Q: What does ML-r2SCAN meta-GGA give for Mn on Ga's site in Ga5Sb2P3 in P1 (remark: further charges may be stable)?
A: The (0/1+) level relative to the valence band maximum is 0.01 eV.

Q: What does ML-HSE06 hybrid DFT give for substitutional F on the S site (F_S) in SSr in Fm-3m, no. 225 (remark: further charges may be stable)?
A: The (0/1+) level relative to the valence band maximum is 3.43 eV.

Q: What does ML-HSE06 hybrid DFT give for the Cu self-interstitial (Cu_i) in CuNd2O6Ti in P-1, no. 2 (remark: further charges may be stable; 4f levels left out)?
A: The (0/1+) level relative to the valence band maximum is 2.68 eV.

Task: estimate the ML-DD-RSH-CAM result for Cl on O's site in CaZnSi2O6 in C2/c (remark: further charges may be stable).
Answer: (0/1+) level relative to the valence band maximum 7.12 eV